Estimated by a model fitted to DFT

monoclinic HfO2 in P21/c, complex of a Cu_Hf substitution and Ta on the Hf site; ML-predicted HSE06; binding energy (positive if they attract) (between neutral defects) 4.06 eV